Machine-learning estimates, not calculations

* ZrC(100) (Fm-3m)/Bi2O2Te(103) (I4/mmm) interface: surrogate r2SCAN+rVV10 (remark: this method failed a lab check: work of separation) W_sep 1.32 J/m²
* Hf3Al3C5(0001) (P63/mmc)/TmTl(111) (Pm-3m) interface: surrogate r2SCAN+rVV10 W_sep 2.39 J/m²